Estimates, from a fitted model

For each compound: ML-estimated ΔH_f [eV/atom]; ML-estimated total thermal conductivity [W/(m K)]; ML-estimated Young's modulus [GPa]; ML-estimated Debye temperature Θ_D [K]; ML-estimated compression modulus [gigapascals]
Sn2Ge, 0.01, 8.1, 68, 241, 54
K3AsSe4, -0.94, 0.88, 15.5, 158, 16.6
GaI (gallium monoiodide), -0.43, 1.13, 28.3, 155, 19.9
NiH4Se2O9, -0.98, 2.35, 57, 361, 40.2
V2W, -0.06, 44.8, 163, 352, 225
RbH2BrO, -1.41, 0.99, 18.0, 178, 14.6
ReH4NS4, -0.27, 2.12, 19.1, 201, 12.9
LuH (lutetium monohydride), -0.62, 30.3, 113, 290, 75
Ta2GaCa3, -0.10, 6.6, 62, 225, 47.7
GaSeAuBr4, -0.59, 0.58, 18.0, 121, 13.4
MgH8Br2O4, -1.25, 1.50, 29.6, 299, 22.9
CaV2Ag2O7, -2.06, 1.23, 64, 310, 77
Cu2P, -0.13, 36.6, 118, 328, 118
Na2PtF6 (sodium hexafluoroplatinate), -2.27, 1.81, 43.3, 271, 34.1
Sr2Bi2Sb8Mo2O31, -1.82, 1.96, 144, 402, 103
Cs2RbLaCl6, -2.45, 0.65, 18.8, 147, 15.4
Tl2FeSnS4, -0.51, 0.81, 32.7, 175, 29.1
Ga7P10, -0.42, 8.0, 123, 405, 74
La3Ge5, -0.81, 6.6, 91, 279, 71
C6Br4Ge2, 0.16, 3.50, 17.8, 161, 11.4
LiBaN, -0.57, 2.05, 47.5, 239, 42.6
ZnHCl, -0.73, 1.94, 23.9, 212, 16.9
Ge2As3, -0.09, 5.9, 65, 267, 40.1
Er2Cu2Ni5, -0.38, 32.6, 154, 314, 129
LiSe, -1.04, 1.60, 40.3, 262, 27.5
K5Se3 (I4/m), -1.27, 1.22, 27.6, 200, 21.9
AlO (aluminum monoxide), -2.82, 22.5, 171, 656, 127
Cs8Ti3Sn3Pb2O20, -2.15, 1.08, 70, 254, 56
Sc2O, -2.23, 12.1, 174, 538, 119
CeSi3, -0.54, 18.0, 150, 413, 93
GdAs2, -1.07, 2.29, 105, 277, 75
Si3Rh, -0.15, 17.3, 149, 436, 135